Surrogate-model predictions:

| Crystal | Method | Remark | Work of separation [J/m²] |
|---|---|---|---|
| ditantalum silicide (112)/titanium nitride (001) interface | ML-r2SCAN+rVV10 | this method failed a lab check | 2.49 |